Surrogate-model predictions

orthorhombic ZnSiN2 (100)/tetragonal CaMoO4 (101) was studied in surrogate r²SCAN+rVV10, where its work of separation equals 1.19 J m-2.
trigonal CuScS2 (11-20)/hexagonal YInO3 (10-10) was studied in surrogate r²SCAN+rVV10, where its work of separation equals 1.82 J m-2.
orthorhombic Ti3B4 (001)/trigonal SiO2 (10-10) was studied in surrogate r²SCAN+rVV10 (remark: this method failed a lab check: work of separation), where its work of separation equals 3.37 J m-2.
Within surrogate r²SCAN+rVV10, Pm-3m RuAl(100) on Pbam Ti9Se2(010) is found to have a work of separation of 4.81 J m-2.
cubic Cu (111)/cubic MgO (100) was studied in surrogate r²SCAN+rVV10 (remark: this method failed a lab check: work of separation), where its work of separation equals 0.81 J m-2.
Within surrogate r²SCAN+rVV10, Im-3m Mo(100) on I4/mmm SrGa4(112) is found to have a work of separation of 3.44 J m-2.
orthorhombic CuTe (001)/tetragonal Ba2SnO4 (001) was studied in surrogate r²SCAN+rVV10 (remark: this method failed a lab check: work of separation), where its work of separation equals 0.36 J m-2.
Fm-3m Ir(100) on Pnma LaAsTe(101) was studied in surrogate r²SCAN+rVV10 (remark: this method failed a lab check: work of separation), where its work of separation equals 2.04 J m-2.
Within surrogate r²SCAN+rVV10, cubic PdCu3 (100)/cubic SrZrO3 (100) (remark: this method failed a lab check: work of separation) is found to have a work of separation of 1.5 J m-2.
Within surrogate r²SCAN+rVV10, orthorhombic NiGe (101)/tetragonal BaCu2O2 (101) (remark: this method failed a lab check: work of separation) is found to have a work of separation of 1.04 J m-2.
tetragonal Pa (110)/hexagonal MgB2 (10-11) was studied in surrogate r²SCAN+rVV10, where its work of separation equals 3.37 J m-2.
Within surrogate r²SCAN+rVV10, I41/amd Mo2N(001) on R-3m KLaS2(10-11) (remark: this method failed a lab check: work of separation) is found to have a work of separation of 1.08 J m-2.
Within surrogate r²SCAN+rVV10, tetragonal V3B2 (110)/tetragonal WSi2 (110) is found to have a work of separation of 4.92 J m-2.
Within surrogate r²SCAN+rVV10, hexagonal Zr5Al3C (10-10)/cubic Cs2PtCl6 (110) (remark: this method failed a lab check: work of separation) is found to have a work of separation of 1.71 J m-2.
Within surrogate r²SCAN+rVV10, hexagonal Na3P (10-10)/orthorhombic Si2N2O (010) is found to have a work of separation of 1.75 J m-2.
Within surrogate r²SCAN+rVV10, cubic Ir (110)/cubic PrMg (111) is found to have a work of separation of 4.43 J m-2.